Surrogate-model predictions

* 3C-SiC in F-43m, B on C's site next to interstitial F: ML-HSE06 binding energy (Fermi level at the valence band's top) 2.23 eV
* o-HfO2 in Pca21, W atom occupying a Hf site paired with interstitial Mn: ML-HSE06 binding energy in the neutral charge state 0.66 eV